% K3HS2: ML-estimated electronic permittivity = 2.84

As a reference point, ditungsten nitride has an ML-estimated formation enthalpy of -0.28 eV per atom.